Surrogate-model predictions for real and hypothetical materials (not first-principles results).

Q: What does ML-r²SCAN with spin–orbit coupling give for PaNbFe2Si2O12 (Pbcn)?
A: The spin-splitting strength α in the conduction band is 0.0000 eV Å.

Task: estimate the ML-DFT-r2SCAN result for Ti₂V₆Ni₉Sn₃O₃₄ (Cmce).
Answer: stiffness matrix element C12 105 GPa